* interface between largely disordered Au₃Cr and a-Al₂O₃: ML-r2SCAN meta-GGA (remark: a learned potential made the glass) unrelaxed W_sep 1.13 J/m2
* interface between Al₃Cu and a-Al₂O₃, interfacial oxygen 7 nm⁻²: ML-r2SCAN meta-GGA (remark: a learned potential made the glass) unrelaxed W_sep 2.99 J/m2
* interface between Mo₃Ga and a-HfO₂: ML-r2SCAN meta-GGA (remark: a learned potential made the glass) unrelaxed W_sep 1.68 J/m2
* interface between Pt₃Pb and a-SiO₂: ML-r2SCAN meta-GGA (remark: a learned potential made the glass) unrelaxed W_sep 0.15 J/m2
* interface between crystalline NbZr and a-ZrO₂: ML-r2SCAN meta-GGA (remark: a learned potential made the glass) unrelaxed W_sep 3.96 J/m2
* interface between largely disordered Al₃Be and a-Al₂O₃, interfacial oxygen 4.5 nm⁻²: ML-r2SCAN meta-GGA (remark: a learned potential made the glass) unrelaxed W_sep 2.70 J/m2
* interface between RhMo and a-Al₂O₃: ML-r2SCAN meta-GGA (remark: a learned potential made the glass) unrelaxed W_sep 1.93 J/m2
* interface between crystalline In₃HfN₄ and a-HfO₂, interfacial oxygen 2 nm⁻²: ML-r2SCAN meta-GGA (remark: a learned potential made the glass) unrelaxed W_sep 2.91 J/m2
* interface between Tl₃Al and a-ZrO₂: ML-r2SCAN meta-GGA (remark: a learned potential made the glass) unrelaxed W_sep 0.83 J/m2
* interface between InTc and a-Al₂O₃: ML-r2SCAN meta-GGA (remark: a learned potential made the glass) unrelaxed W_sep 0.45 J/m2
* interface between largely disordered La and a-Al₂O₃: ML-r2SCAN meta-GGA (remark: a learned potential made the glass) unrelaxed W_sep 3.67 J/m2
* Rh3Mg on amorphous ZrO2: ML-r2SCAN meta-GGA (remark: a learned potential made the glass) unrelaxed W_sep 2.54 J/m2
* interface between Pt₃Pd and a-SiO₂: ML-r2SCAN meta-GGA (remark: a learned potential made the glass) unrelaxed W_sep 0.43 J/m2
* interface between NbIn and a-HfSiO₄: ML-r2SCAN meta-GGA (remark: a learned potential made the glass) unrelaxed W_sep 0.36 J/m2
* crystalline Ti3Nb on amorphous HfO2: ML-r2SCAN meta-GGA (remark: a learned potential made the glass) unrelaxed W_sep 4.26 J/m2
* interface between ReNi and a-SiO₂: ML-r2SCAN meta-GGA (remark: a learned potential made the glass) unrelaxed W_sep 0.81 J/m2